{"formula": "Ba3P2Se8", "sg": "P2_1/c", "case": "Pr(Ba), in the growth regime where the defect forms most readily", "xc": "ML-r²SCAN+rVV10 with HSE06 band edges", "remark": "further charges may be stable", "E_form (E_F at midgap) [eV]": 1.0}
{"formula": "Cu2Ga2O3S", "sg": "C2", "case": "O vacancy, in the growth that favours it most", "xc": "ML-r²SCAN with HSE06 band edges", "remark": "further charges may be stable", "E_form (E_F at midgap) [eV]": 1.4}
{"formula": "Sc2Se3", "sg": "Fddd", "case": "H(i)", "xc": "an ML model of the study of a defect (r²SCAN, against HSE06's band edges)", "remark": "further charges may be stable", "E_f(defect) at E_F = (E_V + E_C)/2 for the most favorable chemical potentials [eV]": 1.4}
{"formula": "AgGa3As2Se2", "sg": "P-4m2", "case": "Ti on As's site, in the growth that favours it most", "xc": "ML-r²SCAN with HSE06 band edges", "remark": "further charges may be stable", "E_form (E_F at midgap) [eV]": 2.3}
{"formula": "Mg4CdS5", "sg": "I-4m2", "case": "Li on Mg's site, in the growth that favours it most", "xc": "ML-r²SCAN with HSE06 band edges", "remark": "further charges may be stable", "E_form (E_F at midgap) [eV]": 0.3}
{"formula": "Tm2Nb2Bi4Cl2O13", "sg": "P4/mmm", "case": "Cl(O), in the growth regime where the defect forms most readily", "xc": "ML-r²SCAN with HSE06 band edges", "remark": "further charges may be stable", "E_form (E_F at midgap) [eV]": 1.1}
{"formula": "Sc6UN8", "sg": "Fm-3m", "case": "Va(N), in the growth regime where the defect forms most readily", "xc": "ML-r²SCAN with HSE06 band edges", "remark": "further charges may be stable", "E_form (E_F at midgap) [eV]": -0.1}
{"formula": "LiAlGe2Se4", "sg": "P2_1/c", "case": "Va(Se), in the growth regime where the defect forms most readily", "xc": "ML-r²SCAN with HSE06 band edges", "remark": "further charges may be stable", "E_form (E_F at midgap) [eV]": 2.0}
{"formula": "TiSnO4", "sg": "Cm", "case": "vanadium replacing Sn, in the growth regime where the defect forms most readily", "xc": "ML-r²SCAN with HSE06 band edges", "remark": "further charges may be stable", "E_form (E_F at midgap) [eV]": -0.1}
{"formula": "Li5Cd4Al2VS12", "sg": "P2", "case": "Mo on V's site", "xc": "an ML model of the study of a defect (r²SCAN+rVV10, against HSE06's band edges)", "remark": "further charges may be stable", "E_f(defect) at E_F = (E_V + E_C)/2 for the most favorable chemical potentials [eV]": 0.2}
{"formula": "SnTe3O8", "sg": "Ia-3", "case": "F(Te), in the growth regime where the defect forms most readily", "xc": "ML-r²SCAN with HSE06 band edges", "remark": "further charges may be stable", "E_form (E_F at midgap) [eV]": 2.9}
{"formula": "Ag2MgGeSe3S", "sg": "Cm", "case": "Au(S), in the growth regime where the defect forms most readily", "xc": "ML-r²SCAN with HSE06 band edges", "remark": "further charges may be stable", "E_form (E_F at midgap) [eV]": 1.4}
{"formula": "ScAl3N4", "sg": "Pmn21", "case": "F on N's site", "xc": "an ML model of the study of a defect (r²SCAN, against HSE06's band edges)", "remark": "further charges may be stable", "E_f(defect) at E_F = (E_V + E_C)/2 for the most favorable chemical potentials [eV]": 1.0}
{"formula": "HfTiO4", "sg": "P2/c", "case": "Pt on Ti's site, in the growth that favours it most", "xc": "ML-r²SCAN with HSE06 band edges", "remark": "further charges may be stable", "E_form (E_F at midgap) [eV]": 0.9}
{"formula": "Sr2Bi2O5", "sg": "P-1", "case": "Fe(i)", "xc": "an ML model of the study of a defect (r²SCAN, against HSE06's band edges)", "remark": "further charges may be stable", "E_f(defect) at E_F = (E_V + E_C)/2 for the most favorable chemical potentials [eV]": 1.9}
{"formula": "BiS2", "sg": "C2/m", "case": "Sn on Bi's site", "xc": "an ML model of the study of a defect (r²SCAN+rVV10, against HSE06's band edges)", "remark": "further charges may be stable", "E_f(defect) at E_F = (E_V + E_C)/2 for the most favorable chemical potentials [eV]": 0.6}